Rough figures, taken from calculations and perturbed at random

HfZrO4 in Pc, W on Hf's site next to interstitial O, an ordered alloy by approximate HSE06 (remark: W_Hf–O_i(-5) may not be converged; some electrons of W_Hf–O_i(-5) may be the host's own; W_Hf–O_i(-6) may not be converged; some electrons of W_Hf–O_i(-6) may be the host's own) → E(5-/6-) - E_VBM 5.4 eV
zinc-blende Si0.5Ge0.5, missing Ge atom paired with a missing Ge atom, modeled as an ordered alloy by approximate HSE06 (remark: v_Ge–v_Ge(0) can rearrange into a lower defect; v_Ge–v_Ge(-1) can rearrange into a lower defect) → E(0/-) - E_VBM 0.35 eV
w-aluminium nitride, missing Al atom paired with a substitutional Be impurity at the Al site by approximate HSE06 (remark: Be_Al–v_Al(+1) can rearrange into a lower defect; the host may rearrange around Be_Al–v_Al(+1); Be_Al–v_Al can rearrange into a lower defect) → E(+/0) - E_VBM 1.54 eV
2H-tungsten(IV) selenide, substitutional Nb impurity at the W site paired with a substitutional N impurity at the Se site by approximate HSE06 → E(-/2-) - E_VBM 0.71 eV
indium gallium zinc oxide (InGaZnO4) in P2/m, no. 10, missing In atom paired with a substitutional Al impurity at the Ga site, modeled as an ordered alloy by approximate HSE06 (remark: Al_Ga–v_In(-2) can rearrange into a lower defect; Al_Ga–v_In can rearrange into a lower defect) → E(2-/3-) - E_VBM 1.32 eV
bixbyite In2O3 in Ia-3, Be on In's site by approximate HSE06 → E(0/-) - E_VBM 1.22 eV
c-elemental silicon, substitutional B atom paired with a substitutional Al atom by approximate HSE06 → E(-/2-) - E_VBM 0.49 eV
wurtzite GaN in P63mc, Si on Ga's site next to a vacancy of Ga by approximate HSE06 → E(+/0) - E_VBM 0.56 eV
monoclinic HfO2 in P21/c, Ti on Hf's site by approximate HSE06 → E(-/2-) - E_VBM 5.67 eV
zinc-blende gallium monoarsenide in F-43m, no. 216, missing As atom paired with Ga on the As site by approximate HSE06 (remark: Ga_As–v_As can rearrange into a lower defect) → E(0/-) - E_VBM 0.16 eV
α-quartz germanium(IV) oxide, H in an interstitial position paired with a missing Ge atom by approximate HSE06 (remark: v_Ge–H_i(-3) may not be converged; v_Ge–H_i can rearrange into a lower defect) → E(-/3-) - E_VBM 4.52 eV
zincite (zinc monoxide), missing O atom paired with a substitutional S impurity at the O site by approximate HSE06 → E(2+/0) - E_VBM 1.76 eV
hexagonal lanthanum sesquioxide in P-3m1, no. 164, missing La atom paired with a substitutional Sr impurity at the La site by approximate HSE06 (remark: the host may rearrange around Sr_La–v_La(0); the host may rearrange around Sr_La–v_La(-2)) → E(0/2-) - E_VBM 1.1 eV
sapphire (aluminum(III) oxide), H in an interstitial position paired with a missing Al atom by approximate HSE06 (remark: the host may rearrange around v_Al–H_i(-4); v_Al–H_i(-4) may not be converged) → E(2-/4-) - E_VBM 7.41 eV
cubic Sc2O3 in Ia-3, N on O's site next to Zr on Sc's site by approximate HSE06 → E(+/0) - E_VBM 1.49 eV
C-type yttrium sesquioxide, substitutional N impurity at the O site paired with a substitutional Al impurity at the Y site by approximate HSE06 → E(2+/0) - E_VBM 2.5 eV
calcium difluoride (CaF2) in Fm-3m, no. 225, F self-interstitial paired with a substitutional O impurity at the F site by approximate HSE06 (remark: O_F–F_i(+1) has rearranged away from the named sites) → E(+/0) - E_VBM 1.57 eV
diamond (carbon), monovacancy paired with a substitutional B atom by approximate HSE06 (remark: B_C–v_C(-3) may not be converged) → E(2-/3-) - E_VBM 5.14 eV
ZnTe in F-43m, Cl on Te's site next to a vacancy of Zn by approximate HSE06 → E(0/-) - E_VBM 0.97 eV
beta-Ga2O3 in C2/m, C on O's site next to Fe on Ga's site by approximate HSE06 (remark: the host may rearrange around C_O–Fe_Ga(+5); C_O–Fe_Ga(+5) may not be converged) → E(5+/3+) - E_VBM 1.64 eV
rutile titanium(IV) oxide in P42/mnm, no. 136, substitutional Nb impurity at the Ti site paired with a substitutional Mg impurity at the Ti site by approximate HSE06 (remark: sensitive to the host's soft mode; the host may rearrange around Mg_Ti–Nb_Ti(+1)) → E(+/-) - E_VBM 0.47 eV
baddeleyite (zirconium(IV) oxide), substitutional Nb impurity at the Zr site paired with a substitutional F impurity at the O site by approximate HSE06 → E(2+/+) - E_VBM 3.58 eV
HfSiO4 in I41/amd, N on O's site next to Ti on Hf's site by approximate HSE06 → E(2-/3-) - E_VBM 7.31 eV
zircon-type ZrSiO4, missing Zr atom paired with a substitutional P impurity at the Si site by approximate HSE06 (remark: P_Si–v_Zr can rearrange into a lower defect) → E(-/3-) - E_VBM 1.59 eV
4H-carborundum, substitutional Cl impurity at the C site paired with a substitutional As impurity at the Si site by approximate HSE06 → E(+/0) - E_VBM 2.35 eV